Machine-learning estimates, not calculations

cubic K2SiF6(111) deposited on monoclinic Nb2O5(100) by estimated r²SCAN+rVV10 => work of separation 0.33 J m⁻²
orthorhombic Ba3P4(100) deposited on tetragonal Ba3In2O6(001) by estimated r²SCAN+rVV10 => work of separation 0.68 J m⁻²
A15 Cr3Si(100) deposited on bct In(110) by estimated r²SCAN+rVV10 => work of separation 2.51 J m⁻²
orthorhombic perovskite SrNbO3(100) deposited on cubic Li2S(110) by estimated r²SCAN+rVV10 (remark: this method failed a lab check: work of separation) => work of separation 1.3 J m⁻²
CsCl-type TiRe(111) deposited on cubic TaC(100) by estimated r²SCAN+rVV10 => work of separation 4.09 J m⁻²
orthorhombic ZrGe2(021) deposited on cubic perovskite KMgH3(110) by estimated r²SCAN+rVV10 (remark: this method failed a lab check: work of separation) => work of separation 0.96 J m⁻²
monoclinic TaON(100) deposited on cubic MnS(100) by estimated r²SCAN+rVV10 => work of separation 1.22 J m⁻²
trigonal TiSe2(0001) deposited on rhombohedral MgB9N(0001) by estimated r²SCAN+rVV10 (remark: this method failed a lab check: work of separation) => work of separation 0.84 J m⁻²
B2 NdZn(111) deposited on hexagonal BaAgP(11-20) by estimated r²SCAN+rVV10 (remark: this method failed a lab check: work of separation) => work of separation 1.64 J m⁻²
cubic PtSn2(111) deposited on WC-type ZrTe(10-10) by estimated r²SCAN+rVV10 => work of separation 0.59 J m⁻²
trigonal SiTe2(01-11) deposited on trigonal ZrS2(0001) by estimated r²SCAN+rVV10 (remark: this method failed a lab check: work of separation) => work of separation 0.2 J m⁻²
cubic Fe(110) deposited on tetragonal AgAlSe2(103) by estimated r²SCAN+rVV10 (remark: this method failed a lab check: work of separation) => work of separation 2.02 J m⁻²